Surrogate-model predictions

Formula & Method & W$_{sep}$ [J/m2] \\
\hline
hexagonal Zr(10-11)/hexagonal Re(10-11) stack & ML-predicted r²SCAN+rVV10 & 5.09 \\